MoS2(0001) [R3m] on a Ba4As2O(001) [I4/mmm] substrate | ML-r2SCAN+rVV10 | dipole-induced potential shift at the interface: 1.55 eV
Mg4Ti2PC5N3 (space group P-3m1), C vacancy, in the growth that favours it most | ML-r2SCAN with HSE06 band edges (remark: further charges may be stable) | E_form at the VBM (q = +2): 0.80 eV
Sn3CK2 (space group Fmm2) | ML-r2SCAN+rVV10 | interband contribution to ε_2 at 3 eV: 9.5
Ca5Pb2AuBr16 (space group P1) | ML-HSEsol | V/N: 32.4 Å3/atom